Rough figures, taken from calculations and perturbed at random.

[approximate dielectric-dependent hybrid + SOC] The barrier height for electrons going from β-Al0.5In0.25Ga1.25O3 to β-Ga2O3 for β-Al0.5In0.25Ga1.25O3/β-Ga2O3 on β-Ga2O3(001) is about -0.34 eV.
In the case of an AlAs1−xSbx (x = 0.5625)/Zn0.625Cd0.125Mg0.25S0.3125Te0.6875 heterostructure grown on InAs(110) (remark: this method failed a lab check: barrier for electrons), the barrier height for electrons going from AlAs0.4375Sb0.5625 to Zn0.625Cd0.125Mg0.25S0.3125Te0.6875 from approximate HSE06 + SOC is about -0.51 eV.
Checked the approximate dielectric-dependent hybrid + SOC barrier height for electrons going from β-Al1.25In0.25Ga0.5O3 to β-Ga2O3 for a β-Al1.25In0.25Ga0.5O3/β-Ga2O3 heterostructure grown on β-Ga2O3(001) and got -0.60 eV.
Here the barrier height for electrons going from GaSb to In0.0625Al0.9375As0.75Sb0.25 for a gallium antimonide/In0.0625Al0.9375As0.75Sb0.25 heterostructure grown on InAs0.625P0.375(001) is given by approximate HSE06 + SOC as 0.00 eV.
System: a gallium phosphide/aluminum phosphide heterostructure grown on In0.0625Al0.9375P(001); functional: approximate HSE06 + SOC; barrier height for electrons going from GaP to AlP: about -0.53 eV.
The approximate HSE06 + SOC result for the barrier height for electrons going from In0.125Al0.4375Ga0.4375As to GaAs of an In0.125Al0.4375Ga0.4375As/gallium arsenide heterostructure grown on GaAs(001) is -0.48 eV.
Approximate HSE06 + SOC | an AlxGa1−xP (x = 0.5625)/Al0.1875Ga0.8125As0.1875P0.8125 heterostructure grown on GaP(001) | barrier height for electrons going from Al0.5625Ga0.4375P to Al0.1875Ga0.8125As0.1875P0.8125 | about 0.28 eV
